Task: estimate the ML-r2SCAN+rVV10 result for the (010) surface of potassium tetraoxorhenate(VII) (Pbcn).
Answer: ionization potential 7.8 eV

Task: estimate the ML-r2SCAN result for inverse spinel dizinc stannate (001) (P4$_1$22).
Answer: ionization potential 6.2 eV

Q: What does ML-r2SCAN give for CaCl$_2$·2H$_2$O (210) (Pbcn)?
A: The ionization potential is 7.4 eV.

Task: estimate the ML-r2SCAN result for RbTaB$_2$O$_6$ (100) (Pna2$_1$).
Answer: ionization potential 6.3 eV

Task: estimate the ML-r2SCAN+U result for spinel calcium chromite (100).
Answer: ionization potential 4.1 eV

Q: What does ML-r2SCAN give for Sr$_2$ZnRhO$_6$ (100) (P2$_1$/c)?
A: The ionization potential is 5.7 eV.

Q: What does ML-r2SCAN give for the (0001) surface of As2S3 (R-3m)?
A: The ionization potential is 5.9 eV.

Task: estimate the ML-r2SCAN+rVV10 result for the (001) surface of CsDy9Hf5S24 (P2/m) (remark: 4f levels left out).
Answer: ionization potential 4.7 eV

Task: estimate the ML-r2SCAN+rVV10 result for wurtz-stannite AgCd$_2$GaS$_4$ (120).
Answer: ionization potential 6.0 eV

Task: estimate the ML-r2SCAN result for K$_2$Rh$_2$SnO$_6$ (010) (C2/m).
Answer: ionization potential 2.8 eV

Task: estimate the ML-r2SCAN+rVV10 result for Cu$_2$ZnSnS$_2$Se$_2$ (100) (C2).
Answer: ionization potential 5.0 eV

Q: What does ML-r2SCAN+rVV10 give for Li$_2$AgSbSe$_4$ (100) (I-4)?
A: The ionization potential is 5.8 eV.

Q: What does ML-r2SCAN give for Be$_2$(BO$_3$)I (113) (P4$_2$/mmc)?
A: The ionization potential is 6.1 eV.

Task: estimate the ML-r2SCAN result for Y$_3$SbO$_7$ (011) (Cmcm).
Answer: ionization potential 6.2 eV

Task: estimate the ML-r2SCAN+rVV10 result for the (11-1) surface of Y$_2$O$_2$(O$_2$) (C2/m).
Answer: ionization potential 5.5 eV

Task: estimate the ML-r2SCAN result for TiSi$_2$N$_4$ (0001) (P-3m1).
Answer: ionization potential 6.3 eV